compound, symmetry, case, method, remark, result
As1 La1 Ni2 Sn1, No. 12, -, ML-r2SCAN meta-GGA, -, unscreened plasma frequency 3.36 eV
Sc2HfC2, P-3m1, -, "ML-r²SCAN, quasi-harmonic to first order", -, mean linear thermal expansion coefficient at room temperature from r2SCAN 6.6 10⁻⁶/K
In1 Mg1 S1 Se1, No. 187, -, ML-r²SCAN and r²SCAN+rVV10, -, electronic dielectric constant 6.17
1L PbI₂ on a PdTe₂ electrode, -, -, ML-r²SCAN+rVV10 with HSE06 band edges, this method failed a lab check, barrier height ΦBn 0.51 eV
Bi2 S1 Se2, No. 160, -, ML-r²SCAN+rVV10, -, electron band mass 0.223 mₑ
Fe1 S4 Si1 Tl2, No. 31, -, ML-HSE06 hybrid DFT, -, estimated band-gap energy 2.24 eV
Mg3Ta2Ga3Ni16Pd15, R-3m, -, ML-r2SCAN meta-GGA, -, electrical resistivity at 300 K 26.8 μΩ cm
Be1 La3 S7 Sb1, No. 173, -, ML-r2SCAN meta-GGA, -, shear modulus of elasticity 24.3 GPa
Ba4GeSBr2, P2/m, -, ML-HSE06 hybrid DFT, -, estimated band-gap energy 0.12 eV
"melt-quenched amorphous arsenic-antimony-tellurium-sulfur (15 at.% As, 60 at.% Sb, 12 at.% Te and 13 at.% S)", -, -, ML-r²SCAN+rVV10, a learned potential made the glass, density 5.65 g cm⁻³
Br18 I12 Tl10 W5, No. 1, -, ML-r²SCAN+U+rVV10, -, estimated band-gap energy 1.18 eV
C8H8N2O4S2, P21/c, -, ML-r²SCAN+rVV10, -, electron band mass 4.3 mₑ
Mn8 Sc3 Ta1, No. 160, -, ML-r2SCAN meta-GGA, -, estimated band-gap energy 0.00 eV
As5 K2 O10 Rb3, No. 1, -, ML-r²SCAN+rVV10, -, bulk modulus B 23.8 GPa
melt-quenched amorphous La₃₃.₅Hf₂.₇Ta₂.₃O₆₁.₅, -, -, ML-r²SCAN+rVV10, a learned potential made the glass, formation energy per atom -3.67 eV/atom
(113) Ca1 Mg2 Te2 surface, No. 52, from the bulk band edges, ML-r²SCAN+rVV10, -, ionisation energy 3.69 eV